Surrogate-model predictions for possibly hypothetical materials:

Compound & Theory & Remark & Formation energy [eV/atom] \\
\hline
amorphous Fe-P-C (14 at.% P and 10 at.% C, balance Fe) & ML-r2SCAN meta-GGA & a learned potential made the glass & 0.0 \\
amorphous Sb-Zn (45 at.% Zn, balance Sb) & ML-r²SCAN+rVV10 & a learned potential made the glass & 0.1 \\
amorphous Se-S-Ge-As (18 at.% S, 16 at.% Ge and 12 at.% As, balance Se) & ML-r²SCAN+rVV10 & a learned potential made the glass & -0.1 \\
amorphous Ir72Ni28 & ML-r2SCAN meta-GGA & a learned potential made the glass & 0.1 \\
amorphous MgSiBON (22.4 at.% Mg, 14.8 at.% Si, 5.1 at.% B, 54.3 at.% O and 3.5 at.% N) & ML-r²SCAN+rVV10 & a learned potential made the glass & -2.8 \\
amorphous calcium tungsten oxide (Ca$_{0.85}$W$_{0.15}$O$_{1.3}$) & ML-r²SCAN+rVV10 & a learned potential made the glass & -3.0 \\
amorphous SiC$_{0.176}$ (density 2.153 g/cm³) & ML-r²SCAN+rVV10 & a learned potential made the glass & 0.3 \\
amorphous Zr55B31Nb14 & ML-r2SCAN meta-GGA & a learned potential made the glass & -0.2 \\
amorphous Ni-Nb-Ti-Y (30 at.% Nb, 6 at.% Ti and 5 at.% Y, balance Ni) & ML-r2SCAN meta-GGA & a learned potential made the glass & -0.1 \\
amorphous Zr42Sn6Se52 & ML-r²SCAN+rVV10 & a learned potential made the glass & -1.2 \\
amorphous P10Ga6Se68Te16 & ML-r²SCAN+rVV10 & a learned potential made the glass & 0.0 \\
amorphous Se-S-Ge (30 at.% S and 29 at.% Ge, balance Se) & ML-r²SCAN+rVV10 & a learned potential made the glass & -0.2 \\
amorphous germanium tantalum oxide (Ge$_{0.83}$Ta$_{0.17}$O$_{2.085}$) & ML-r²SCAN+rVV10 & a learned potential made the glass & -2.0 \\
amorphous Si58K34Co8 oxide & ML-r²SCAN+rVV10 & a learned potential made the glass & -2.8 \\
amorphous silicon magnesium aluminum oxide (Mg/(Si+Mg+Al) = 0.35, Al/(Si+Mg+Al) = 0.13) & ML-r²SCAN+rVV10 & a learned potential made the glass & -3.0 \\
amorphous Ni55W30Ti15 & ML-r2SCAN meta-GGA & a learned potential made the glass & 0.0 \\
amorphous HfMgON (26 at.% Hf, 13.4 at.% Mg, 50.9 at.% O and 9.7 at.% N) & ML-r²SCAN+rVV10 & a learned potential made the glass & -3.2 \\
amorphous niobium lanthanum silicon oxide (La/(Nb+La+Si) = 0.19, Si/(Nb+La+Si) = 0.06) & ML-r²SCAN+rVV10 & a learned potential made the glass & -3.0 \\
amorphous boron tungsten oxide (W/(B+W) = 0.46) & ML-r²SCAN+rVV10 & a learned potential made the glass & -2.3 \\
amorphous Ni-Zr-Ti-P (30 at.% Zr, 17 at.% Ti and 13 at.% P, balance Ni) & ML-r2SCAN meta-GGA & a learned potential made the glass & -0.6 \\
amorphous silicon hafnium indium oxide (Hf/(Si+Hf+In) = 0.34, In/(Si+Hf+In) = 0.32) & ML-r²SCAN+rVV10 & a learned potential made the glass & -2.9 \\
amorphous As15Se22Te63 & ML-r²SCAN+rVV10 & a learned potential made the glass & 0.1 \\
amorphous Se-Sb-Zn (17 at.% Sb and 8 at.% Zn, balance Se) & ML-r²SCAN+rVV10 & a learned potential made the glass & -0.1 \\
amorphous HfSiYMgON (19.4 at.% Hf, 8.7 at.% Si, 7.9 at.% Y, 5.4 at.% Mg, 29.3 at.% O and 29.3 at.% N) & ML-r²SCAN+rVV10 & a learned potential made the glass & -2.5 \\
amorphous Se82Cu12Sr6 oxide & ML-r²SCAN+rVV10 & a learned potential made the glass & -1.2 \\
amorphous ScLaPON (19.1 at.% Sc, 18.3 at.% La, 4.1 at.% P, 42.7 at.% O and 15.8 at.% N) & ML-r²SCAN+rVV10 & a learned potential made the glass & -3.1 \\
amorphous Al42N33Si25 oxide & ML-r²SCAN+rVV10 & a learned potential made the glass & -2.6 \\
amorphous Sn63Ga17In12Zn8 oxide & ML-r²SCAN+rVV10 & a learned potential made the glass & -1.8 \\
amorphous Sb-Te-Se (35 at.% Te and 11 at.% Se, balance Sb) & ML-r²SCAN+rVV10 & a learned potential made the glass & 0.0 \\
amorphous Mg58B32Mo10 at 2.505 g/cm³ & ML-r²SCAN+rVV10 & a learned potential made the glass & 0.2 \\
amorphous Nb50Zr46Ba4 oxide & ML-r²SCAN+rVV10 & a learned potential made the glass & -3.2 \\
amorphous Y75Nb25 oxide & ML-r²SCAN+rVV10 & a learned potential made the glass & -3.6 \\